These calculated values have been blurred a little, so none is exact

approximate DFT (r2SCAN) predicts that diffusion of the Cu<sub>Mo</sub>-V<sub>Mo</sub> complex in bcc Mo (space group Im-3m) has a migration barrier (in all three dimensions) of 1.15 eV.